Estimates, from a fitted model

# ML-estimated high-frequency dielectric constant; ML-estimated thermal conductivity [W/(m K)]; ML-estimated energy gap [eV]
N1.4I0.6O2 is 3.5 1.65 2.89
Nb2NiS5 is 23 3.85 0.28
Ag0.8Fe1.44Mn0.16Se2 is 9 1.34 0.73
K4Li3Cl3O14 is 2.2 1.24 7.47
Sr9CrP7O28 is 2.8 2.15 3.66
Ge3(TmO3)4 is 3.3 4.25 5.43
Ge2Bi2Te4S is 29 0.53 0.44
PbNCl is 5.5 1.21 2.84